These calculated values have been blurred a little, so none is exact.

For Al on Ge's site next to F on O's site in alpha-quartz GeO2 (P3121) (remark: Al_Ge–F_O(-2) is lower with its parts further apart), approximate HSE gives the trap depth E_c − E_t (0/2-) as about -0.24 eV.
With approximate r²SCAN, the unrelaxed work of adhesion for the Al2O3–Al3Hf interface (remark: a learned potential made the glass) is 1.71 J m⁻².
Turning to the cubic Fe(100)/chalcopyrite CaGeN2(001) interface (remark: this method failed a lab check: a barrier's change between two metals on one substrate), the approximate r2SCAN+rVV10 with HSE06 band edges n-type Schottky barrier amounts to 1.68 eV.
Note that the approximate HSE binding energy (> 0 is attractive) for neutral defects for a defect pair of interstitial H and a Ga atom occupying a Si lattice site (H(i)–Ga(Si)) in 4H-silicon carbide is about 3.7 eV.
Estimated Arrhenius activation energy for diffusion for Ta migration by the vacancy mechanism in Nb (Im-3m, bcc, on Nb's site, paired with a vacancy of Nb) (approximate r²SCAN): about 2.95 eV.
For a system consisting of N on O's site next to Si on Al's site in alpha-Al2O3 (R-3c), the approximate r²SCAN minimum energy found with respect to the nearest pair for charge 0 and defect–defect distance 4.16 Å is about 0.36 eV.
Next is Cu3Au-type HfIr3(100) on monoclinic Y2S3(10-1) (remark: this method failed a lab check: work of separation), where approximate r2SCAN+rVV10 puts the W_sep at 2.69 J m⁻².
Q: What is the approximate r2SCAN+rVV10 with HSE06 band edges n-type Schottky barrier for Pm-3m LaMg(100) on I41/amd TiO2(112) (remark: this method failed a lab check: a barrier's change between two metals on one substrate)? A: about 0.38 eV.
The hole barrier from PtO2 into RuSi for the orthorhombic PtO2(100)/cubic RuSi(100) interface, according to approximate r2SCAN+rVV10 with HSE06 band edges, is about -1.64 eV.
The short answer is that the approximate r2SCAN (Ansatz, on a learned potential's structure, grain ang: 14, mesh ang: 32, relaxed ang: 10) grain boundary segregation energy per defect for the C-doped Σ3(112) Mo grain boundary (dopant at interstitial site 2, small-volume Mo site vacant, 2-fold supercell) is about -1.61 eV.
Density functional theory with approximate r²SCAN puts the migration barrier along [0 0 1] for migration of the C interstitial in polar orthorhombic hafnium oxide (Pca2_1, charge state -2) at 0.82 eV.
The approximate r2SCAN+rVV10 with HSE06 band edges prediction for the electron barrier from LaAlO3 into CdZnTe2 of the tetragonal CdZnTe2(100) [zincblende (110)]/rhombohedral LaAlO3(10-14) interface is -0.62 eV.
The predicted E_m (3D) for Cl migration by the interstitial mechanism in In2O3 (Ia-3, bixbyite, charge +1), using approximate r²SCAN, is 1.96 eV.
The approximate r2SCAN+rVV10 with HSE06 band edges result for the electron barrier from MoS2 into HfSe3 of a bilayer with HfSe3 on top of MoS2 is -1.06 eV.
